# Machine-learning estimates (not calculations)

Y6As2TeSe3 (space group C2/m) by ML-r²SCAN -> interband ε2 (5 eV) 8.4